Estimated by a model fitted to DFT

TiTc (100) (Pm-3m)/W (110) (Im-3m) stack | surrogate r2SCAN+rVV10 | work of separation: 5.9 J/m²
Ta<sub>2</sub>Ni (110) (I4/mcm)/GeS (100) (Pnma) stack | surrogate r2SCAN+rVV10 (remark: this method failed a lab check: work of separation) | work of separation: 3.28 J/m²
Pnma Mg2SiO4(010) on P2/c ScNbO4(010) | surrogate r2SCAN+rVV10 | work of separation: 1.71 J/m²
Ce (001)/Al<sub>2</sub>SiO<sub>5</sub> (001) (andalusite type) stack | surrogate r2SCAN+rVV10 (remark: this method failed a lab check: a work of adhesion's change between two substrates) | work of separation: 2.06 J/m²
La (001)/W<sub>2</sub>B (101) (CuAl2 type) stack | surrogate r2SCAN+rVV10 (remark: this method has passed no lab check, and failed one on pairs that react) | work of separation: 3.4 J/m²
La<sub>2</sub>BiO<sub>2</sub> (101) (I4/mmm)/RbHoSe<sub>2</sub> (10-14) (R-3m) stack | surrogate r2SCAN+rVV10 (remark: this method failed a lab check: work of separation) | work of separation: 0.78 J/m²
I4/mmm TaNi2(110) on Fm-3m Yb(111) | surrogate r2SCAN+rVV10 | work of separation: 2.9 J/m²
Ta<sub>2</sub>GaC (0001) (P6<sub>3</sub>/mmc)/PdTe<sub>2</sub> (0001) (P-3m1) stack | surrogate r2SCAN+rVV10 | work of separation: 2.71 J/m²
RuO<sub>2</sub> (100) (P4<sub>2</sub>/mnm)/CaSnO<sub>3</sub> (100) (Pnma) stack | surrogate r2SCAN+rVV10 (remark: this method failed a lab check: work of separation) | work of separation: 2.15 J/m²
Fm-3m NiSi2(111) on Pm-3m ScAl3(111) | surrogate r2SCAN+rVV10 | work of separation: 2.13 J/m²
Pt<sub>2</sub>Si (101) (I4/mmm)/RuO<sub>2</sub> (100) (P4<sub>2</sub>/mnm) stack | surrogate r2SCAN+rVV10 | work of separation: 1.46 J/m²
PrSF (001) (P4/nmm)/PbTiO<sub>3</sub> (100) (Pm-3m) stack | surrogate r2SCAN+rVV10 | work of separation: 1.17 J/m²